Approximate values from a learned model for known or invented materials.

ML-RPBE run on Sr2Ni21B6 (I4mm), (102) surface finished: RPBE ΔE_ads(*H) = -0.70 eV
ML-RPBE run on (001)-oriented Co5CaAs3 surface (Cmcm) finished: RPBE ΔE_ads(*H) = -0.63 eV
ML-RPBE run on (10-10)-oriented Al6IrGe2 surface (P-62m) finished: RPBE ΔE_ads(*N) = -0.62 eV
ML-RPBE run on (001)-oriented ZnMn2Y2 surface (Immm) finished: RPBE adsorption energy of OH = -2.07 eV
ML-RPBE run on CeNiMgGe2 (P4/nmm), (001) surface finished: RPBE ΔE_ads(*H) = -0.25 eV
ML-RPBE run on (210)-oriented Ga3CoTi12 surface (Pmm2) finished: RPBE ΔE_ads(*S) = -3.38 eV
ML-RPBE run on (011)-oriented GaAg3Sc2Si4 surface (Ibam) finished: RPBE ΔE_ads(*H) = -0.17 eV
ML-r²SCAN run on (110)-oriented AlIn surface (Pm-3m) finished: OOH adsorption energy (r2SCAN) = 3.01 eV
an ML model of the study of adsorption in HSE06 (starting from r²SCAN's structures) run on (001)-oriented Al2BiScO6 surface (P-1) finished: fluorine adsorption energy calculated with the HSE06 hybrid functional = 1.51 eV
an ML model of the study of adsorption in HSE06 (starting from r²SCAN's structures) run on (11-20)-oriented Zn2Mo2Ti5C6 surface (R-3m) finished: hydrogen adsorption energy calculated with the HSE06 hybrid functional = -1.10 eV
ML-RPBE run on (110)-oriented CrRhLi2 surface (F-43m) finished: RPBE ΔE_ads(*H) = -0.61 eV
ML-r²SCAN run on (100)-oriented Zn3Sc2Ca surface (P4/mmm) finished: energy of oxygen adsorption with the regularized-restored SCAN (r²SCAN) functional = -3.14 eV
ML-r²SCAN run on Au2CuZn3 (P4332), (311) surface finished: CH3 adsorption energy (r2SCAN) = 0.73 eV
an ML model of the study of adsorption in HSE06 (starting from r²SCAN's structures) run on (103)-oriented Bi2Sr4Te surface (I-42d) finished: ΔE_ads(CO) at the HSE06 level = -0.50 eV
ML-BEEF-vdW, on RPBE's structures run on Sr9Lu6Ta2O23 (Pna21), (010) surface finished: BEEF-vdW adsorption energy of CO = -0.74 eV
ML-RPBE run on Sc3Ni2In4 (P-6), (12-30) surface finished: RPBE ΔE_ads(*N) = -1.24 eV